SrAgRhP₂ [I-4m2, tetragonal] | ML-r2SCAN | hydrostatic bulk modulus 95 GPa
Rb₆U₅S₁₅(VS₄)₂ [P2₁/c, monoclinic] | ML-r²SCAN shifted to the HSE06 gap+SOC | refractive index n (λ = 589 nm) 2.8
Ra₃ZrIr₂O₉ [P6₃/mmc, hexagonal] | ML-r2SCAN | C12 101 GPa
RuZnGa₂ [Cmme, orthorhombic] | ML-r2SCAN | smallest principal plasma frequency 1.3 eV